Output of a DFT surrogate (not calculations).

With ML-r²SCAN, we obtain for Al₃Co₂Th (112̄1) (P6/mmm) a work function of 4.0 eV. With ML-r²SCAN, we obtain for ZrS₄Al₅ (P4/mmm) a B0 of 94 GPa. With ML-r2SCAN+U and HSE06, we obtain for ZnFe2F6 (P42/mnm) a static dielectric constant κ of 7. Calculations on AgCdAlMgS₂O₂ (I4̄2m) with ML-r²SCAN yield an effective mass of electrons of 0.3 m_0. Calculations on Pt₂Pd₅Ir₅ (Fd3̄m) with ML-PBEsol yield a bulk resistivity at room temperature of 21 uOhm cm. Calculations on Bi₆AcSr₅ (C2/m) with ML-r2SCAN+rVV10 yield an estimated band gap of 0.0 eV. With ML-r2SCAN+rVV10 with HSE06 band edges, we obtain for Ba₂ZrO₄(001)/zinc oxide (101̄0) a barrier height for holes going from Ba₂ZrO₄ to ZnO of -0.3 eV. Calculations on HfAl3 on GaAs(110) with ML-r²SCAN yield an interfacial energy per unit area (γ_int) of 1.0 J/m^2. With ML-r²SCAN, we obtain for AgBiPdAu2 (C2/m) an estimated band gap of 0.0 eV. With ML-r2SCAN+rVV10 with HSE06 band edges, we obtain for sodium(100) deposited on barium nickelate (101̄0) (remark: this method failed a lab check) an n-SBH of 0.5 eV. Calculations on P₆H₁₀Cu₂N₂₀ (P2₁/c) with ML-r2SCAN+rVV10 yield an effective mass of electrons of 20 m_0. With ML-HSE06, we obtain for Ta₂AsO₆F (Imma) an ion-clamped dielectric constant of 4.5. With ML-r²SCAN, we obtain for Ti2ZrNbO (P4/mmm) a heat of formation of -1.1 eV/atom. Calculations on the Ga₀.₅₆₂₅In₀.₄₃₇₅As/In₀.₁₂₅Al₀.₈₁₂₅Ga₀.₀₆₂₅P heterojunction, pseudomorphic on InP(001) with ML-HSE06 + spin-orbit coupling (remark: this method failed a lab check) yield a barrier height for holes going from In₀.₄₃₇₅Ga₀.₅₆₂₅As to In₀.₁₂₅Al₀.₈₁₂₅Ga₀.₀₆₂₅P of 0.5 eV. Calculations on the (001) surface of HfPd2Pt (P4/mmm) with ML-r²SCAN yield a surface formation energy of 2.1 J/m^2. With ML-r2SCAN+rVV10, we obtain for Tl2PtI4 (P21/m) a hole effective mass of 1.0 m_0. With ML-r²SCAN, we obtain for AuNbTa₂ (001) (P4/mmm) an E_ads of CO (r2SCAN) of -2.9 eV. With ML-r2SCAN+rVV10, we obtain for AlGaSeS₂ (Cmc2₁) a G-modulus of 25 GPa. With ML-r²SCAN, we obtain for Sn₈Mg₃Sc (P3m1) a plasma frequency of 4.1 eV. Calculations on the AlP₀.₉₃₇₅As₀.₀₆₂₅/Ga₀.₅Al₀.₅P heterojunction, pseudomorphic on In₀.₁₂₅Ga₀.₈₇₅P(110) with ML-HSE06 + spin-orbit coupling (remark: this method failed a lab check) yield a barrier height for electrons going from AlAs₀.₀₆₂₅P₀.₉₃₇₅ to Al₀.₅Ga₀.₅P of 0.3 eV. Calculations on cobalt aluminide (110) bonded to tellurium dioxide (100) with ML-r2SCAN+rVV10 with HSE06 band edges yield an n-SBH of 2.0 eV. Calculations on the a-Nb₀.₆Sc₀.₄O₁.₈N₀.₂/indium arsenide interface with ML-r2SCAN with hybrid band edges (remark: a learned potential made the glass; this method failed a lab check) yield an electron tunneling barrier of 2.1 eV. With ML-r2SCAN+rVV10, we obtain for lithium sulfide (110)/tricalcium tungstate (001) (remark: this method failed a lab check) a W_sep of 1.2 J/m^2. With ML-r2SCAN+rVV10 with HSE06 band edges, we obtain for Rh_Te in Cu₂SiTe₃ (Cc) (remark: further charges may be stable) an acceptor ionization energy (0/-) of 0.2 eV.